Machine-learning estimates, not calculations

| Formula | System | Theory | Pair binding energy for a Fermi level at mid-gap [eV] |
|---|---|---|---|
| monoclinic HfO2 | interstitial Li beside Se in place of one O atom | ML-HSE06 | 0.16 |